formula & symmetry & system & theory & lattice thermal conductivity [W/(m K)] \\
\hline
RhMnNiF$_{6}$ & P4$_{2}$nm & at T = 300 K & ML-DFT (r2SCAN) & 6.8 \\